Machine-learning estimates, not calculations

cubic Ac(100) on orthorhombic VB(010) | ML-predicted r²SCAN+rVV10 | ideal work of separation 2.37 J/m²